Surrogate-model predictions

We ran ML-predicted r2SCAN on vacancy-assisted Ga on Si sites (with V_Si) in the +1 charge state in Si (diamond-cubic) and found that its rate-limiting migration barrier is 1.46 eV.

We ran surrogate HSE06 on Fe interstitial in the +3 charge state in SiC (4H) and found that its migration enthalpy is 2.67 eV.

We ran ML-r2SCAN on Pd interstitial in the +1 charge state in GaN [P63mc] (wurtzite) and found that its activation energy for migration is 0.6 eV.

We ran ML-estimated r2SCAN on vacancy-mediated boron diffusion in ZnTe [F-43m] (zinc-blende, on Zn's site, paired with a vacancy of Zn, charge -1) and found that its migration barrier is 1.89 eV.